Neural-network predictions for real and hypothetical materials (not calculations).

Crystal  Space group  Case  Theory  Remark  E_vac − E_VBM [eV]
K7Li3HgAsP3  #2  (001) surface  ML-r2SCAN meta-GGA  -  1.88
MgPdO3  R3c  (11-20) surface  ML-r2SCAN+rVV10  -  6.69
Ba2SnS4  #139  (110) surface  ML-r2SCAN+rVV10  -  5.95
ZrSi2O6  #217  (100) surface  ML-r2SCAN+rVV10  -  7.91
Mg2GaSbN4  #31  (010) surface  ML-r2SCAN meta-GGA  -  4.96
RDP (RbH2PO4)  #43  (110) surface  ML-r2SCAN meta-GGA  -  6.60
KCu3Se2  #164  (0001) surface  ML-r2SCAN+rVV10  -  3.20
AgInSiS4  #82  (103) surface  ML-r2SCAN+rVV10  -  6.26
KBeInF4  P21/m  (10-1) surface  ML-r2SCAN+rVV10  -  5.24
TbGeTe3  #14  (100) surface  ML-r2SCAN+D4  4f levels left out  5.22
AlMoO4  #12  (20-1) surface  ML-r2SCAN meta-GGA  -  6.14
K6InGaSb4  P21/m  (10-3) surface  ML-r2SCAN meta-GGA  -  2.86